Surrogate-model predictions

HfO₂ (space group Pca2₁, No. 29), scandium substitutional on hafnium adjacent to a nitrogen substitutional on oxygen by surrogate HSE06 (remark: shallow levels aren't counted) -> acceptor ionization energy (0/-) 2.19 eV